# Properties predicted by machine learning for real and hypothetical materials

According to ML-r²SCAN+rVV10, the As (01-12)/monolayer SnS contact has an unrelaxed work of separation W_sep of 0.41 J/m^2.

At the ML-r²SCAN+rVV10 level, the NiTe₂/monolayer BiOI contact shows an unrelaxed work of separation W_sep of 0.24 J/m^2.

According to ML-r²SCAN+rVV10, the Au (111)/monolayer SnS₂ contact has an unrelaxed work of separation W_sep of 0.62 J/m^2.

According to ML-r²SCAN+rVV10, monolayer BiOCl on Mo(111) has an unrelaxed work of separation W_sep of 0.76 J/m^2.

According to ML-r²SCAN+rVV10, the TiN (100)/monolayer PdSe₂ contact has an unrelaxed work of separation W_sep of 1.42 J/m^2.

According to ML-r²SCAN+rVV10, the Zr (10-10)/monolayer GaTe contact has an unrelaxed work of separation W_sep of 4.28 J/m^2.

According to ML-r²SCAN+rVV10, the Tl (10-10)/monolayer BiOCl contact has an unrelaxed work of separation W_sep of 0.30 J/m^2.

At the ML-r²SCAN+rVV10 level, the TaS₂/monolayer PtS₂ contact shows an unrelaxed work of separation W_sep of 0.29 J/m^2.

At the ML-r²SCAN+rVV10 level, the 1T-TaS₂/monolayer ZrNCl contact shows an unrelaxed work of separation W_sep of 0.24 J/m^2.

At the ML-r²SCAN+rVV10 level, the TaC (100)/monolayer SnS₂ contact shows an unrelaxed work of separation W_sep of 1.32 J/m^2.

According to ML-r²SCAN+rVV10, the Ag (111)/monolayer antimonene contact has an unrelaxed work of separation W_sep of 0.90 J/m^2.

According to ML-r²SCAN+rVV10, the CoSi₂ (110)/monolayer GaSe contact has an unrelaxed work of separation W_sep of 0.42 J/m^2.